These calculated values have been blurred a little, so none is exact

- 4H-SiC (P63mc), O on the C site next to a vacant Si site: approximate HSE06 0/-1 thermodynamic level (from VBM) 2.18 eV
- alpha-GaN, nearest-neighbour configuration of Li at a site normally held by Ga and one Zn atom in place of a host Ga atom: approximate HSE06 binding energy associated with Li_Ga(-1) + Zn_Ga(-1) → Li_Ga–Zn_Ga(-2) 0.06 eV
- Hf0.5Zr0.5O2 in hafnia's polar orthorhombic form, with Hf and Zr in alternate (001) planes, complex of C on the O site and a N atom occupying an O site: approximate HSE06 (remark: C_O–N_O(+5) may not be converged; a level of C_O–N_O may be missing) ε(+5/+3) referenced to the valence band edge 2.49 eV
- silicon, complex of a C_Si substitution and a Li atom at an interstitial site: approximate HSE06 energy gain upon C_Si(0) + Li_i(+1) → C_Si–Li_i(+1) -0.52 eV